# Properties predicted by machine learning (not calculations)

ML-DFT-HSE06 run on Si2PCl5 in P2_1/c, #14, (010) slab, from the bulk band edges finished: ionisation energy = 7.40 eV
ML-r2SCAN+rVV10 run on melt-quenched amorphous Zr0.39Y0.27Si0.18Hf0.16O0.95N0.61 (remark: a learned potential made the glass) finished: dens. = 5.76 g/cc
ML-r2SCAN+rVV10 with HSE06 band edges run on TaN (10-10) [P-62m]/Ba2OTe (001) [P4/nmm] (remark: this method failed a lab check) finished: n-type Schottky barrier height = 0.35 eV
ML-r2SCAN+rVV10 run on melt-quenched amorphous La11Ge44Te45 (at.%) (remark: a learned potential made the glass) finished: Young's modulus = 33.0 GPa
ML-r2SCAN+rVV10 with HSE06 band edges run on As (0001) [R-3m]/Pr2O2Te (103) [I4/mmm] (remark: this method failed a lab check; 4f levels left out) finished: n-type Schottky barrier height = 1.76 eV
ML-r2SCAN+rVV10 run on C10H17I4B3V in P-1, #2 finished: estimated band gap Eg = 1.73 eV
ML-DFT-r2SCAN run on Rh2Sn3S3 in R-3, #148 finished: enthalpy of formation = -0.65 eV per atom
ML-DFT-HSE06 run on PrMg8Zn4 in I4/mmm, #139 (remark: 4f levels left out) finished: estimated band gap Eg = 0.00 eV
ML-r2SCAN+rVV10 with HSE06 band edges run on P-3m1 Tm2O2S(0001) on C2/c BiO2(111) (remark: 4f levels left out) finished: valence band offset ΔEv (positive if lower in BiO2) = 1.35 eV
ML-PBE0 run on K2CaNi3Rh2O10 in P21, neutral O vacancy, O-rich finished: formation energy = 1.92 eV
ML-r2SCAN+rVV10 with HSE06 band edges run on Rh (001)–Ta2O5 (110) interface finished: n-type Schottky barrier height = 2.04 eV
ML-DFT-r2SCAN run on Sc2PtO in P3_121, #152, (11-22) slab finished: surface energy γ = 1.39 J m⁻²
ML-DFT-r2SCAN run on melt-quenched amorphous Al2O3–La2O3–Ta2O5 (39 mol% Al2O3, 37 mol% La2O3, 24 mol% Ta2O5) (remark: a learned potential made the glass) finished: ΔEf = -3.35 eV per atom
ML-r2SCAN with HSE06 band edges run on BeTe (001)–La2Sb interface (remark: this method failed a lab check) finished: n-type Schottky barrier height = 1.10 eV
ML-r2SCAN+rVV10 run on melt-quenched amorphous Si0.81Al0.19O0.2N1.14 (remark: a learned potential made the glass) finished: dens. = 3.01 g/cc
ML-DFT-r2SCAN run on Hf5AuIn4 in P4/mmm, #123 finished: estimated band gap Eg = 0.00 eV
ML-DFT-r2SCAN run on CoAgO2 in R-3m, temperature: 300 finished: directionally averaged lattice thermal conductivity κl at 300 K for a monoisotopic composition (Peierls–Boltzmann equation, r2SCAN) = 86 W/m-K
ML-DFT-r2SCAN run on Pd13Te2 in P-1 finished: bulk modulus B0 = 153 GPa
ML-r2SCAN+rVV10 with HSE06 band edges run on Hf3Si2 (100) [P4/mbm]/Ag3PO4 (110) [P-43n] (remark: this method failed a lab check) finished: n-type Schottky barrier height = 0.23 eV
ML-r2SCAN+rVV10 run on K2Na2ThS4 in C2/m, #12 finished: estimated band gap Eg = 2.94 eV
ML-DFT-r2SCAN run on largely disordered Ta3Mo in contact with Al2O3 (remark: a learned potential made the glass) finished: work of separation with slabs frozen at the interface geometry = 3.33 J m⁻²
ML-HSE06+SOC run on In0.1875Al0.125Ga0.6875As/In0.1875Ga0.8125As0.875P0.125 heterojunction on a (001) GaAs substrate (remark: this method failed a lab check) finished: conduction band offset ΔEc (positive if lower in In0.1875Al0.125Ga0.6875As) = -0.05 eV
ML-DFT-r2SCAN run on LiNiSn in P6_3/mmc, #194 finished: bare plasma frequency ωpl = 5.77 eV
ML-r2SCAN+rVV10 run on melt-quenched amorphous ZnO–Ga2O3–Al2O3–SiO2 (76.1 mol% ZnO, 8.5 mol% Ga2O3, 5.1 mol% Al2O3, 10.2 mol% SiO2) (remark: a learned potential made the glass) finished: Young's modulus = 93 GPa
ML-r2SCAN+rVV10 run on Pb (001)–TiN (110) interface (remark: this method failed a lab check) finished: W_sep = 1.54 J m⁻²
ML-DFT-r2SCAN run on TaCr in contact with ZrO2 (remark: a learned potential made the glass; this method failed a lab check) finished: gate electrode EWF = 3.95 eV
ML-DFT-r2SCAN run on SrZn5Ag7 in Imm2, #44 finished: estimated band gap Eg = 0.00 eV
ML-DFT-r2SCAN run on Ba2NpScCu5NO7 in P2_1, #4 finished: electron effective mass m* = 12.0 mₑ
an ML model of a dielectric-dependent hybrid+SOC run on KTaxNb1−xO3 (x = 0.25)/KNbO3 heterojunction on a (001) NdGaO3 substrate (remark: this method failed a lab check) finished: valence band offset ΔEv (positive if lower in KNbO3) = -0.04 eV
ML-r2SCAN+rVV10 run on SiGe (110) [F-43m]/BiFeO3 (11-20) [R3c] interface (remark: this method failed a lab check) finished: W_sep = 2.47 J m⁻²
ML-DFT-HSE06 run on Mg2SnO4 in Cmmm, Al on Sn's site (remark: further charges may be stable) finished: (0/−1) level relative to the valence band maximum = 1.16 eV
ML-r2SCAN+rVV10 run on ML BiOCl on a Mg (0001) electrode finished: unrelaxed interfacial cleavage energy = 0.33 J m⁻²